Within ML-r2SCAN+rVV10, Li6Bi7Te14 (space group P3m1) is found to have a wavelength (dip in reflectance) of 528 nm.